TiO(20-1) [C2/m] grown on YSi₂(001) [I4₁/amd] | ML-r2SCAN+rVV10 | ΔΦ (TiO relative to YSi₂): -1.74 eV